{"formula": "Ba4Te3", "sg": "R-3m", "xc": "ML-vdW-DF3-opt2", "predicted band-gap energy [eV]": 0.00}
{"formula": "monoclinic Ca3Tl2Fe3NiO12", "sg": "C2/m", "xc": "ML-r²SCAN+U", "predicted band-gap energy [eV]": 0.18}